formula, functional, estimated band gap Eg of the first layer [eV]
In0.125Al0.5Ga0.375As/ZnSe heterojunction on a (001) GaAs substrate, ML-HSE06+SOC, 1.9
InP/AlSb heterojunction on a (001) In0.375Ga0.625As substrate, ML-HSE06+SOC, 1.4
In0.25Al0.75As0.125P0.875/In0.0625Ga0.9375P0.3125Sb0.6875 heterojunction on a (001) GaAs substrate, ML-HSE06+SOC, 2.0
InxGa1−xAs (x = 0.5625)/In0.25Al0.75P0.625Sb0.375 heterojunction on a (001) Zn0.0625Mg0.9375Se substrate, ML-HSE06+SOC, 0.6
GaAs0.75P0.1875Sb0.0625/InxAl1−xP (x = 0.1875) heterojunction on a (001) GaAs substrate, ML-HSE06+SOC, 1.3
Zn0.25Mg0.75S0.4375Te0.5625/In0.8125Al0.1875P0.6875Sb0.3125 on InAs0.75Sb0.25(001), ML-HSE06+SOC, 2.3
InP/In0.125Ga0.875As0.8125Sb0.1875 heterojunction on a (001) GaAs substrate, ML-HSE06+SOC, 1.4
AlAs1−xSbx (x = 0.125)/GaAs heterojunction on a (001) GaAs0.5625P0.4375 substrate, ML-HSE06+SOC, 1.5
Cd0.9375Mg0.0625Se0.25Te0.75/CdxMg1−xTe (x = 0.75) heterojunction on a (001) CdS0.125Te0.875 substrate, ML-HSE06+SOC, 1.2
In0.1875Al0.8125As0.9375Sb0.0625/GaAs heterojunction on a (001) In0.625Al0.375As substrate, ML-HSE06+SOC, 1.6
GaSb/In0.3125Ga0.6875As0.125Sb0.875 on GaSb(001), ML-HSE06+SOC, 0.6
InAs/MgSe heterojunction on a (001) ZnTe substrate, ML-HSE06+SOC, 0.31
ZnxMg1−xSe (x = 0.75)/HgxMg1−xS (x = 0.125) heterojunction on a (110) GaAs substrate, ML-HSE06+SOC, 2.5
InxGa1−xAs (x = 0.6875)/GaAs1−xSbx (x = 0.9375) heterojunction on a (001) GaSb substrate, ML-HSE06+SOC, 0.23
InxAl1−xAs (x = 0.0625)/AlAs1−xPx (x = 0.5) heterojunction on a (001) GaAs substrate, ML-HSE06+SOC, 1.9
InxAl1−xAs (x = 0.5)/Al0.625Ga0.375As0.25Sb0.75 heterojunction on a (001) InP substrate, ML-HSE06+SOC, 1.4
In0.8125Ga0.1875As0.6875P0.3125/In0.625Ga0.375As0.625Sb0.375 heterojunction on a (001) GaAs0.125Sb0.875 substrate, ML-HSE06+SOC, 0.50
HgxMg1−xS (x = 0.3125)/Ge heterojunction on a (001) Si substrate, ML-HSE06+SOC, 2.3
GaAs/InxGa1−xAs (x = 0.0625) heterojunction on a (110) Ge substrate, ML-HSE06+SOC, 1.3
AlAs0.8125P0.1875/CdSe on GaAs(001), ML-HSE06+SOC, 2.0
AlxGa1−xAs (x = 0.125)/ZnxCd1−xS (x = 0.4375) heterojunction on a (001) Si0.25Ge0.75 substrate, ML-HSE06+SOC, 1.4
In0.25Al0.125Ga0.625As/InxAl1−xP (x = 0.625) heterojunction on a (001) GaAs substrate, ML-HSE06+SOC, 1.2
Al0.0625Ga0.9375As0.1875Sb0.8125/Cd0.875Mg0.125S0.8125Te0.1875 on InP(001), ML-HSE06+SOC, 0.7
In0.4375Al0.375Ga0.1875As/InxAl1−xAs (x = 0.5) heterojunction on a (001) InP substrate, ML-HSE06+SOC, 1.2